Estimated by a model fitted to DFT

| Crystal | Theory | Remark | Result |
|---|---|---|---|
| Cmcm V2B3(111) on P4/mmm TiAlN2(001) [rock salt (100)] | estimated r2SCAN+rVV10 | - | work of separation per unit area 3.18 J m-2 |
| Sc(0001) on SrVO3(110) (cubic perovskite structure) | estimated r2SCAN+rVV10 | this method has passed no lab check, and failed one on pairs that react | interface separation energy 3.38 J m-2 |
| V6C5(0001) on top of LiPb(10-11) | estimated r2SCAN+rVV10 | - | work of separation per unit area 1.74 J m-2 |
| 1T'-MoTe2(001) on top of MgF2(101) | estimated r2SCAN+rVV10 | this method failed a lab check: work of separation | work of separation per unit area 0.22 J m-2 |
| Ni3Ge(100) on top of CaTiO3(010) | estimated r2SCAN+rVV10 | this method failed a lab check: work of separation | work of separation per unit area 2.27 J m-2 |
| CrO2(101) on top of VH2(111) | estimated r2SCAN+rVV10 | - | work of separation per unit area 2.4 J m-2 |
| In(101) on top of Zr3AlN(001) | estimated r2SCAN+rVV10 | - | work of separation per unit area 2.28 J m-2 |
| YGa2(10-11) on top of Pd3S(001) | estimated r2SCAN+rVV10 | - | work of separation per unit area 2.87 J m-2 |
| Fm-3m CoSi2(110) on Immm Ti3B4(001) | estimated r2SCAN+rVV10 | - | work of separation per unit area 3.69 J m-2 |
| NiSb(10-10) on top of Sr3Ti2O7(001) | estimated r2SCAN+rVV10 | this method failed a lab check: work of separation | work of separation per unit area 0.65 J m-2 |
| ThNiSn(110) on top of CaO(100) | estimated r2SCAN+rVV10 | - | work of separation per unit area 1.08 J m-2 |
| Ta2GaC(0001) on top of NiTe2(0001) | estimated r2SCAN+rVV10 | - | work of separation per unit area 2.61 J m-2 |
| HfN(100) on top of PdGe(101) | estimated r2SCAN+rVV10 | - | work of separation per unit area 2.35 J m-2 |
| YCu5(0001) on top of MgO2H2(0001) | estimated r2SCAN+rVV10 | this method failed a lab check: work of separation | work of separation per unit area 0.88 J m-2 |
| Os(0001) on NbB(111) (CrB structure) | estimated r2SCAN+rVV10 | this method has passed no lab check, and failed one on pairs that react | interface separation energy 5.34 J m-2 |
| Ti(10-11) on top of Ti3AlN(111) | estimated r2SCAN+rVV10 | - | work of separation per unit area 4.93 J m-2 |